These calculated values have been blurred a little, so none is exact.

Going by approximate HSE06, the binding energy Eb (neutral pair from neutral constituents, positive = bound) for the Se_S–H_i center in 2H-MoS2 (No. 194) should be about -0.1 eV.
Within approximate HSE06, the binding energy Eb (neutral pair from neutral constituents, positive = bound) for the V_Hf–H_i center in ferroelectric orthorhombic HfO2 (remark: the host may rearrange around v_Hf–H_i(0); v_Hf(0) can rearrange into a lower defect; the host may rearrange around v_Hf(0); v_Hf can rearrange into a lower defect) comes to about 5.07 eV.
The approximate HSE06 number for the binding energy Eb (neutral pair from neutral constituents, positive = bound) of the P_Ge–H_i center in hexagonal GeO2 (remark: the host may rearrange around P_Ge–H_i(0)) is 1.68 eV.
Approximate HSE06 binding energy Eb (neutral pair from neutral constituents, positive = bound) for the Lu_Hf–W_Hf center in monoclinic HfO2 (No. 14): about 3.11 eV.
